Estimates for ideal, clean interfaces

film of tetragonal Ti5Se4 (100) on fcc Cu (110)
functional: estimated r2SCAN+rVV10
interfacial work of separation: 1.13 J m⁻²